Machine-learning estimates, not calculations

Crystal  Method  Remark  Result
P63/mmc Nd(0001) on Pnma MoO3(100)  ML-estimated r2SCAN+rVV10  this method failed a lab check: work of separation  work per unit area to separate the interface into two free surfaces 3.91 J/m2
RuAl(110)/PbF2(110) (fluorite type) interface  ML-estimated r2SCAN+rVV10  this method failed a lab check: a work of adhesion's change between two substrates  reversible work per unit area to separate the interface into two free surfaces 0.84 J/m2
tetragonal AgAuF4(100) with an orthorhombic PdGe(011) overlayer  ML-estimated r2SCAN+rVV10  this method failed a lab check: work of separation  work per unit area to separate the interface into two free surfaces 1.73 J/m2
orthorhombic LaGaO3(110) with a cubic V(111) overlayer  ML-estimated r2SCAN+rVV10  this method failed a lab check: work of separation  work per unit area to separate the interface into two free surfaces 2.51 J/m2
hexagonal Cd(0001) with a hexagonal YSi2(11-20) overlayer  ML-estimated r2SCAN+rVV10  -  work per unit area to separate the interface into two free surfaces 0.98 J/m2
P6/mmm YCu5(10-10) on P6/mmm VB2(10-11)  ML-estimated r2SCAN+rVV10  -  work per unit area to separate the interface into two free surfaces 3.01 J/m2
Fm-3m PtSn2(110) on Pm-3m LaZn(110)  ML-estimated r2SCAN+rVV10  -  work per unit area to separate the interface into two free surfaces 2.04 J/m2
R-3m Ba2NF(10-14) on P4/nmm PbBrF(001)  ML-estimated r2SCAN+rVV10  -  work per unit area to separate the interface into two free surfaces 0.43 J/m2
cubic AlSb(110) with a monoclinic HfS3(001) overlayer  ML-estimated r2SCAN+rVV10  -  work per unit area to separate the interface into two free surfaces 0.37 J/m2
orthorhombic Hf3AlN(001) with a tetragonal NbPd3(101) overlayer  ML-estimated r2SCAN+rVV10  -  work per unit area to separate the interface into two free surfaces 3.97 J/m2
Pbcn FeAl3Si2(110) on P4/mbm Mo3B2(110)  ML-estimated r2SCAN+rVV10  -  work per unit area to separate the interface into two free surfaces 4.41 J/m2
cubic Li(111) with an orthorhombic TiSi(001) overlayer  ML-estimated r2SCAN+rVV10  -  work per unit area to separate the interface into two free surfaces 1.88 J/m2
P-6m2 TaN(11-20) on Fm-3m ZrB12(111)  ML-estimated r2SCAN+rVV10  -  work per unit area to separate the interface into two free surfaces 4.51 J/m2
Fm-3m HfB12(100) on F-43m AlP(100)  ML-estimated r2SCAN+rVV10  this method failed a lab check: work of separation  work per unit area to separate the interface into two free surfaces 2.48 J/m2
cubic Ni(100) with a tetragonal Hf2Si(101) overlayer  ML-estimated r2SCAN+rVV10  -  work per unit area to separate the interface into two free surfaces 4.28 J/m2
orthorhombic CaH2(011) with a cubic NdCd(100) overlayer  ML-estimated r2SCAN+rVV10  this method failed a lab check: work of separation  work per unit area to separate the interface into two free surfaces 1.27 J/m2
I4/mmm Na2HgO2(001) on R-3m RbLaO2(10-14)  ML-estimated r2SCAN+rVV10  -  work per unit area to separate the interface into two free surfaces 0.48 J/m2
cubic SrTl(111) with a cubic Fe3Al(110) overlayer  ML-estimated r2SCAN+rVV10  -  work per unit area to separate the interface into two free surfaces 1.86 J/m2
Ga(010)/S-terminated Ti2SC(0001) (211 MAX type) interface  ML-estimated r2SCAN+rVV10  this method has passed no lab check, and failed one on pairs that react  reversible work per unit area to separate the interface into two free surfaces 1.42 J/m2
cubic PbSe(110) with an orthorhombic Sr2GeSe4(010) overlayer  ML-estimated r2SCAN+rVV10  -  work per unit area to separate the interface into two free surfaces 0.64 J/m2
trigonal Pr2O2S(01-11) with a cubic ZrRh3(100) overlayer  ML-estimated r2SCAN+rVV10  this method failed a lab check: work of separation  work per unit area to separate the interface into two free surfaces 1.94 J/m2
hexagonal Mg(0001) with a TaN(10-11) [P-62m] overlayer  ML-estimated r2SCAN+rVV10  -  work per unit area to separate the interface into two free surfaces 2.07 J/m2
cubic SnF3(111) with an orthorhombic SrY2O4(100) overlayer  ML-estimated r2SCAN+rVV10  -  work per unit area to separate the interface into two free surfaces 1.07 J/m2
Ba(110)/ZrC(001) (rock salt type) interface  ML-estimated r2SCAN+rVV10  this method has passed no lab check, and failed one on pairs that react  reversible work per unit area to separate the interface into two free surfaces 1.14 J/m2
cubic NdPt2(100) with a cubic CoSi2(110) overlayer  ML-estimated r2SCAN+rVV10  -  work per unit area to separate the interface into two free surfaces 3.38 J/m2
rhombohedral PdCoO2(0001) with a hexagonal LaCu2(0001) overlayer  ML-estimated r2SCAN+rVV10  -  work per unit area to separate the interface into two free surfaces 4.95 J/m2
rhombohedral MgAl2Se4(0001) with a hexagonal CoSn(10-10) overlayer  ML-estimated r2SCAN+rVV10  this method failed a lab check: work of separation  work per unit area to separate the interface into two free surfaces 0.51 J/m2
cubic Ge(110) with a tetragonal AcOBr(001) overlayer  ML-estimated r2SCAN+rVV10  -  work per unit area to separate the interface into two free surfaces 0.23 J/m2
tetragonal Hf2Si(211) with a cubic RhSi(100) overlayer  ML-estimated r2SCAN+rVV10  -  work per unit area to separate the interface into two free surfaces 3.55 J/m2
cubic MgTe2(110) with a cubic KZnF3(100) overlayer  ML-estimated r2SCAN+rVV10  -  work per unit area to separate the interface into two free surfaces 0.63 J/m2
Pnma YF3(101) on I-42d CaGeN2(110)  ML-estimated r2SCAN+rVV10  -  work per unit area to separate the interface into two free surfaces 0.92 J/m2
cubic Mo(100) with a cubic FeRh(111) overlayer  ML-estimated r2SCAN+rVV10  -  work per unit area to separate the interface into two free surfaces 5.02 J/m2